Values estimated by a neural network for real and hypothetical materials

monoclinic C24H20AsBr in No. 8 | ML-r²SCAN+rVV10 | me*: 5 m_0
tetragonal Sr12La7RePb3Cl42 in No. 87 | ML-r²SCAN+rVV10 | me*: 17 m_0
hexagonal HgGa2Te2 in No. 187 | ML-r²SCAN | me*: 0.24 m_0
orthorhombic KLi4GeAs3 in No. 62 | ML-r²SCAN+rVV10 | me*: 0.6 m_0
KNi2ICl2 in P21/m | ML-r²SCAN+rVV10 | me*: 10 m_0
trigonal CaAlIO6 in No. 163 | ML-r²SCAN | me*: 0.7 m_0
cubic Hg3Se2Cl2 in No. 199 | ML-r²SCAN+rVV10 | me*: 0.4 m_0
rhombohedral Cs2K2CdAs2 in No. 166 | ML-r²SCAN+rVV10 | me*: 0.28 m_0
tetragonal CaLaHOCl2 in No. 129 | ML-r²SCAN | me*: 1.2 m_0
YAg12BiCl8F12 in P1 | ML-r²SCAN | me*: 2.5 m_0
monoclinic Li3Y2InF12 in No. 15 | ML-r²SCAN | me*: 0.9 m_0
monoclinic AgAuI2Cl2 in No. 14 | ML-r²SCAN+rVV10 | me*: 1.2 m_0
monoclinic SrBi2O2F4 in No. 10 | ML-r²SCAN+rVV10 | me*: 0.6 m_0
triclinic Rb3H15C2N2 in No. 1 | ML-r²SCAN | me*: 0.7 m_0
rhombohedral Na3CrH6 in No. 148 | ML-r²SCAN | me*: 1.1 m_0
tetragonal NaReO4 in No. 88 | ML-r²SCAN | me*: 2.7 m_0
monoclinic BaGe2O4(OLi)2·2H2O in No. 14 | ML-r²SCAN | me*: 0.5 m_0
monoclinic Hg2Se11S2 in No. 5 | ML-r²SCAN | me*: 0.7 m_0
monoclinic KPb3Pd(AsO4)3 in No. 15 | ML-r²SCAN | me*: 2.6 m_0
trigonal BaNdAuSe3 in No. 152 | ML-r²SCAN+rVV10 | me*: 0.5 m_0
triclinic C25H28N2O12S2 in No. 1 | ML-r²SCAN+rVV10 | me*: 11 m_0
orthorhombic K3VO2Se2 in No. 42 | ML-r²SCAN | me*: 3 m_0
monoclinic CsAlP2O7 in No. 14 | ML-r²SCAN | me*: 0.5 m_0
orthorhombic ZnCrO4 in No. 62 | ML-r²SCAN | me*: 4 m_0
tetragonal AlVSrO6 in No. 102 | ML-r²SCAN+U | me*: 4 m_0
rhombohedral Na3La3SiS8 in No. 166 | ML-r²SCAN+rVV10 | me*: 0.5 m_0
Ca5Mo3O12F in P21 | ML-r²SCAN+U | me*: 6 m_0
Mg2Ni13O26 in P2/c | ML-r²SCAN+U | me*: 2.7 m_0
triclinic Ag2Nb4S7(SeS3)4 in No. 2 | ML-r²SCAN | me*: 3 m_0
Sr4InNbO8 in Cmmm | ML-r²SCAN | me*: 1.4 m_0
triclinic GdSiF6 in No. 2 | ML-r²SCAN | me*: 25 m_0
monoclinic CaMnHf2Se6 in No. 12 | ML-r²SCAN | me*: 0.7 m_0